Estimated by a model fitted to DFT

Crystal	Case	Functional	Remark	Donor level (1+/0) above E_v [eV]
GaN	Sr_Ga-Li_Ga associate	ML-predicted HSE06	shallow levels aren't counted	0.27